{"compound": "Ge3NbPt4Y2", "space_group": "P-4m2, tetragonal", "method": "ML-DFT (r2SCAN)", "predicted band gap [eV]": 0.0}
{"compound": "KNbxSb1−xO3 (x = 0.25)/AgxNa1−xTaO3 (x = 0.5) heterojunction (substrate: YInO3(001))", "method": "an ML model of a dielectric-dependent hybrid+SOC", "remark": "this method failed a lab check", "Ev(KNb0.25Sb0.75O3) - Ev(Ag0.5Na0.5TaO3) [eV]": -0.7}
{"compound": "CCa2", "space_group": "Fm-3m, cubic", "method": "ML-DFT (r2SCAN)", "hole effective mass mh* [m_0]": 1.8}
{"compound": "amorphous Si46Ba44Na10 oxide", "method": "ML-DFT (r2SCAN)", "remark": "a learned potential made the glass", "dielectric constant κ (static)": 10}
{"compound": "Cs2GeS2Te", "space_group": "C2/m, monoclinic", "method": "ML-r2SCAN+rVV10", "predicted band gap [eV]": 1.9}
{"compound": "interface between Ba (110) and RuB2 (110)", "method": "ML-r2SCAN+rVV10", "remark": "this method failed a lab check", "work of separation W_sep [J m⁻²]": 2.4}
{"compound": "Li2As7Te12", "space_group": "Cm", "method": "ML-DFT (r2SCAN)", "ρ(300 K) [micro-ohm cm]": 154}
{"compound": "IrO4Sr", "space_group": "Pnma, orthorhombic", "system": "antisite Sr on the Ir sublattice (Sr_Ir), at the allowed chemical potentials that minimize its formation energy", "method": "ML-r2SCAN with HSE06 band edges", "remark": "further charges may be stable", "defect formation energy with EF halfway between the VBM and CBM [eV]": 4.4}
{"compound": "F7MnTlZr(1 1 1)", "space_group": "Cmcm, orthorhombic", "system": "from the bulk band edges", "method": "ML-r2SCAN+U", "valence band maximum below the vacuum level [eV]": 6.8}
{"compound": "Hf3N4Nb4O12Ti", "space_group": "P1, triclinic", "method": "ML-hybrid DFT (HSE06)", "remark": "without LO-TO splitting", "top zone-centre optical mode [cm-1]": 878}
{"compound": "amorphous SiO2/HfO2 stack with an oxide layer whose cations are 75% terbium and 25% niobium", "method": "ML-DFT (r2SCAN)", "remark": "a learned potential made the glass; this method failed a lab check; the HfO2 is largely crystalline", "ΔVth [V]": -0.29}
{"compound": "Ca2S4Ti", "space_group": "Pbam, orthorhombic", "method": "ML-r2SCAN+rVV10", "hole effective mass mh* [m_0]": 0.7}
{"compound": "Cu", "space_group": "Fm-3m", "system": "dilute Ag solute", "method": "ML-DFT (r2SCAN)", "impurity solution energy relative to its pure element [eV]": 0.6}
{"compound": "amorphous silicon lanthanum titanium oxynitride (Si0.74La0.18Ti0.08O1.389N0.347)", "method": "ML-DFT (r2SCAN)", "remark": "a learned potential made the glass", "formation energy per atom [eV per atom]": -2.7}
{"compound": "rubidium sulfide (Rb2S)", "space_group": "Fm-3m, cubic", "system": "Rb vacancy (V_Rb), at the allowed chemical potentials that minimize its formation energy", "method": "ML-r2SCAN with HSE06 band edges", "remark": "further charges may be stable", "defect formation energy with EF halfway between the VBM and CBM [eV]": 0.8}
{"compound": "P-6m2 MoP(10-10) on P42/mnm TiO2(110), fit 4", "method": "ML-r2SCAN+rVV10", "remark": "this method failed a lab check", "work of separation W_sep [J m⁻²]": 0.6}
{"compound": "a-Sn0.68Mg0.24Te0.08O1.76", "method": "ML-r2SCAN+rVV10", "remark": "a learned potential made the glass", "formation energy per atom [eV per atom]": -1.9}
{"compound": "a-Zr0.53Te0.47Ox", "method": "ML-r2SCAN+rVV10", "remark": "a learned potential made the glass", "formation energy per atom [eV per atom]": -2.4}
{"compound": "phosphorus trifluoride (PF3)", "space_group": "P213, cubic", "system": "(1 0 0) face", "method": "ML-r2SCAN+rVV10", "valence band maximum below the vacuum level [eV]": 7.9}
{"compound": "AlSiTe", "space_group": "R-3m", "system": "Te and Si on each other's sites, charge: 0", "method": "ML-r2SCAN+rVV10", "ΔE for site exchange of a nearby atom pair [eV]": 2.0}
{"compound": "amorphous Sb35Ge5Si6Se54", "method": "an ML model of a learned potential", "mass per unit volume [g cm⁻³]": 4.8}
{"compound": "Tl2CrO4", "space_group": "Pnma", "system": "(121) surface", "method": "ML-r2SCAN+rVV10", "γ_surf [J m⁻²]": 0.3}
{"compound": "amorphous Hf40Se37Ta23 oxide", "method": "ML-r2SCAN+rVV10", "remark": "a learned potential made the glass", "formation energy per atom [eV per atom]": -2.6}
{"compound": "YH2/Si (111) interface, with Se segregated at the interface", "method": "ML-DFT (r2SCAN)", "energy per unit interface area [J m⁻²]": -0.2}